Machine-learning estimates, not calculations

* cubic Y2O3 in Ia-3, Ga on Y's site next to interstitial vanadium (V, which isn't a vacancy): ML-estimated HSE06 pair binding energy for Fermi level at the conduction band minimum (positive means attraction) 0.86 eV
* β-Si3N4, vacant N site directly beside Y at a site normally held by Si: ML-HSE06 binding energy (Fermi level at the valence band's top) 3.19 eV
* zinc-blende AlAs, one Cr atom in an interstitial position and Ge occupying one Al site side by side: ML-HSE06 binding energy at E_F = mid-gap -0.21 eV
* zinc-blende InP, substitutional gallium on the phosphorus sublattice paired with a germanium atom occupying an indium site: ML-predicted HSE06 energy released by the reaction Ga_P(0) + Ge_In(+1) → Ga_P–Ge_In(+1) 0.57 eV
* β-Ga2O3, nearest-neighbor pair of a chromium interstitial and a vacant oxygen site: surrogate HSE06 association energy for v_O(0) + Cr_i(+2) → v_O–Cr_i(+2) 0.59 eV
* polar orthorhombic HfO2, Na_i interstitial beside Sc on the Hf site: ML-HSE06 binding energy (positive if they attract) (between neutral defects) 5.44 eV
* zinc-blende GaP, substitutional Cl on the P site directly beside one Zn atom in place of a host Ga atom: ML-predicted HSE06 binding energy associated with Cl_P(+2) + Zn_Ga(-1) → Cl_P–Zn_Ga(+1) 1.17 eV
* 2H-MoS2 in P63/mmc, indium atom occupying a molybdenum site next to interstitial nickel: ML-estimated HSE06 binding energy for E_F pinned at the valence band's top 0.73 eV
* zinc-blende ZnS, complex of an Al_Zn substitution and P substituting for S: ML-estimated HSE06 binding energy of the complex formed via Al_Zn(+1) + P_S(-1) → Al_Zn–P_S(0) 0.84 eV
* 4H-SiC, Be on Si's site next to Te on Si's site: surrogate HSE06 binding energy evaluated at the valence band's top 0.82 eV
* fluorite CaF2, nearest-neighbor pair of tantalum substituting for calcium and sodium substituting for calcium: surrogate HSE06 binding energy associated with Na_Ca(-1) + Ta_Ca(-1) → Na_Ca–Ta_Ca(-2) -0.21 eV
* wurtzite AlN, B_Al-Fe_Al pair: ML-estimated HSE06 neutral binding energy 0.15 eV
* bulk 2H-WS2, single F interstitial paired with a single O atom replacing S at nearest-neighbour distance: ML-estimated HSE06 binding energy for O_S(0) + F_i(-1) → O_S–F_i(-1) 0.29 eV
* α-Al2O3, C-on-Al substitution and the Cu interstitial side by side: estimated HSE06 binding energy (Fermi level at the valence band's top) -0.55 eV
* InGaZnO4 in P2/m, nearest-neighbor pair of interstitial Ga and Mg in place of one Zn atom, an ordered alloy: ML-estimated HSE06 binding energy (Fermi level at the valence band's top) 0.3 eV
* baddeleyite (ZrO2), vacant Zr site in the first coordination shell of Si substituting for O: ML-predicted HSE06 binding energy (positive if they attract) (Fermi level at the host's own trapped hole's level) 3.65 eV
* MgO in Fm-3m, 1NN complex of the Sc-on-Mg substitution with C occupying one Mg site: ML-HSE06 association energy for C_Mg(-2) + Sc_Mg(+1) → C_Mg–Sc_Mg(-1) 1.63 eV
* argutite (GeO2), V_Ge defect and a single Cd atom replacing Ge side by side: estimated HSE06 association energy for Cd_Ge(-2) + v_Ge(-4) → Cd_Ge–v_Ge(-6) -2.03 eV
* wurtzite ZnO in P63mc, single Li atom replacing Zn adjacent to an interstitial N atom: surrogate HSE06 binding energy (positive if they attract) (Li_Zn(0) + N_i(+2) → Li_Zn–N_i(+2)) 1.93 eV
* zinc-blende CdTe, B substituting for Cd paired with Sn at a Cd site: ML-predicted HSE06 binding energy of the neutral pair 0.28 eV
* diamond cubic Si in Fd-3m, Sb on Si's site next to interstitial Li: ML-predicted HSE06 energy lowering upon pairing, Sb_Si(+1) + Li_i(+1) → Sb_Si–Li_i(+2) -0.4 eV
* bixbyite In2O3 in Ia-3, Al on In's site next to Li on In's site: estimated HSE06 defect-pair binding energy for Al_In(0) + Li_In(-2) → Al_In–Li_In(-2) 0.03 eV
* In0.5Ga0.5As, with In and Ga in alternate (001) planes (the real alloy is mostly random), substitutional Na on the In sublattice next to Zn at an In site: surrogate HSE06 charge-neutral pair binding energy 0.2 eV
* h-BN in P63/mmc, extra Li atom between lattice sites and the B monovacancy side by side: estimated HSE06 binding energy for v_B(-3) + Li_i(+1) → v_B–Li_i(-2) 6.42 eV
* wurtzite GaN, F atom at an interstitial site next to interstitial N: ML-estimated HSE06 defect-pair binding energy for F_i(-1) + N_i(+1) → F_i–N_i(0) 1.08 eV
* HfZrO4 in Pc, interstitial Be atom and substitutional Mg on the Zr site on neighbouring sites, an ordered alloy: ML-predicted HSE06 defect-pair binding energy for Mg_Zr(0) + Be_i(+2) → Mg_Zr–Be_i(+2) 0.76 eV
* zinc-blende GaAs, selenium substituting for arsenic beside iron replacing a gallium atom: estimated HSE06 binding energy with the Fermi level at mid-gap 0.62 eV
* hexagonal La2O3, P on O's site next to interstitial Fe: surrogate HSE06 neutral binding energy 1.55 eV
* rhombohedral perovskite LaAlO3, Ti on La's site next to interstitial K: ML-HSE06 binding energy (positive if they attract) (Ti_La(+1) + K_i(+1) → Ti_La–K_i(+2)) 0.34 eV
* HfSiO4 in I41/amd, nitrogen in place of one oxygen atom next to titanium in place of one hafnium atom: estimated HSE06 defect-pair binding energy for N_O(-1) + Ti_Hf(0) → N_O–Ti_Hf(-1) 0.47 eV
* α-quartz SiO2, nearest-neighbour configuration of an empty O lattice site and the H_i defect: ML-estimated HSE06 neutral complex dissociation energy 1.08 eV
* cubic BAs in F-43m, Fe on B's site next to Si on B's site: estimated HSE06 binding energy (positive if they attract) (between neutral defects) 2.31 eV